# Predictions of a model fitted to DFT for real and hypothetical materials (not simulated directly)

| Compound | Space group | Case | Theory | Remark | Result |
|---|---|---|---|---|---|
| Ge$_3$Al$_2$P$_4$ | Pnnm | at 300 K | ML-r²SCAN+rVV10 | - | isotopically pure lattice thermal conductivity 22.1 W m⁻¹ K⁻¹ |
| Tl (0001)/1L-ZrS$_3$ contact | - | - | ML-r²SCAN+rVV10 | - | unrelaxed work of adhesion 0.48 J/m2 |
| Ca2Sn2Au3 | C2/m | - | ML-DFT (r2SCAN) | - | predicted VBM–CBM gap 0.00 eV |
| amorphous Hf73La14Ti13 oxide | - | - | ML-r²SCAN with HSE06's shift | a learned potential made the glass; this method failed a lab check | predicted Tauc gap energy E$_T$ 4.47 eV |